Machine-learning estimates, not calculations

estimated r2SCAN+rVV10 predicts that hcp Lu(10-10) on top of tetragonal Cu<sub>2</sub>CdSnS<sub>4</sub>(001) (remark: this method failed a lab check: work of separation) has an ideal work of separation of 3.25 J/m². estimated r2SCAN+rVV10 gives Fm-3m PmPo(100) on P4/mmm FePt(100) an ideal work of separation of 2.66 J/m². estimated r2SCAN+rVV10 gives Fd-3m C(100) on Pca21 ZrO2(100) an ideal work of separation of 2.73 J/m². estimated r2SCAN+rVV10 gives tetragonal NbAs(103) on top of cubic Si(111) (remark: this method failed a lab check: work of separation) an ideal work of separation of 2.04 J/m². estimated r2SCAN+rVV10 gives tetragonal FePt(101) on top of rhombohedral MoB<sub>2</sub>(01-12) an ideal work of separation of 3.1 J/m². estimated r2SCAN+rVV10 gives Fm-3m KF(100) on C2/c SrSiO3(11-1) an ideal work of separation of 0.46 J/m². estimated r2SCAN+rVV10 gives cubic ZrRh<sub>3</sub>(100) on top of bcc Ta(111) an ideal work of separation of 5.77 J/m². estimated r2SCAN+rVV10 gives P-6m2 WC(10-11) on Fm-3m HoTe(100) an ideal work of separation of 2.17 J/m². estimated r2SCAN+rVV10 predicts that R-3m SrCN2(01-12) on Pbca PdS2(001) has an ideal work of separation of 0.42 J/m². estimated r2SCAN+rVV10 gives orthorhombic Ca<sub>2</sub>Ge(001) on top of orthorhombic InPO<sub>4</sub>(010) an ideal work of separation of 1.89 J/m². estimated r2SCAN+rVV10 gives cubic TaN(100) on top of tetragonal FeGa<sub>3</sub>(001) (remark: this method failed a lab check: work of separation) an ideal work of separation of 2.26 J/m². estimated r2SCAN+rVV10 gives fcc Pd(111) on top of Th3P4-type Th<sub>3</sub>Sb<sub>4</sub>(110) (remark: this method failed a lab check: work of separation) an ideal work of separation of 3.24 J/m². estimated r2SCAN+rVV10 gives cubic Co<sub>2</sub>MnSi(110) on top of hexagonal Zr<sub>3</sub>Al<sub>3</sub>C<sub>5</sub>(0001) an ideal work of separation of 3.07 J/m². estimated r2SCAN+rVV10 gives the Mg(0001)–A-type sesquioxide-structured La<sub>2</sub>O<sub>3</sub>(0001) interface (remark: this method failed a lab check: a work of adhesion's change between two substrates) an ideal work of separation of 0.63 J/m². estimated r2SCAN+rVV10 gives L12 VIr<sub>3</sub>(110) on top of double perovskite Ca<sub>3</sub>WO<sub>6</sub>(010) (remark: this method failed a lab check: work of separation) an ideal work of separation of 2.56 J/m². estimated r2SCAN+rVV10 gives orthorhombic TiGe<sub>2</sub>(111) on top of tetragonal Zr<sub>3</sub>GeO<sub>8</sub>(001) (remark: this method failed a lab check: work of separation) an ideal work of separation of 0.75 J/m². estimated r2SCAN+rVV10 predicts that trigonal Rb<sub>2</sub>PtC<sub>2</sub>(10-10) on top of orthorhombic Rb<sub>2</sub>S<sub>3</sub>(010) has an ideal work of separation of 0.5 J/m². estimated r2SCAN+rVV10 predicts that orthorhombic Nb<sub>2</sub>C(201) on top of antiperovskite Ti<sub>3</sub>InN(100) has an ideal work of separation of 4.61 J/m². estimated r2SCAN+rVV10 predicts that B2 YAg(111) on top of Heusler Co<sub>2</sub>FeGa(111) has an ideal work of separation of 3.49 J/m². estimated r2SCAN+rVV10 gives P63/mmc Pm(0001) on P63/mmc Nb4AlC3(0001) an ideal work of separation of 3.12 J/m². estimated r2SCAN+rVV10 predicts that Pnma Ir2Si(100) on F-43m BeS(110) (remark: this method failed a lab check: work of separation) has an ideal work of separation of 1.35 J/m². estimated r2SCAN+rVV10 gives cubic PbSe(110) on top of cubic SrCl<sub>2</sub>(111) an ideal work of separation of 0.29 J/m². estimated r2SCAN+rVV10 predicts that Pm-3m ScPt(111) on P-31m Ta2N(0001) has an ideal work of separation of 3.98 J/m². estimated r2SCAN+rVV10 gives fcc Cu(100) on top of tetragonal NbAs(101) an ideal work of separation of 2.73 J/m².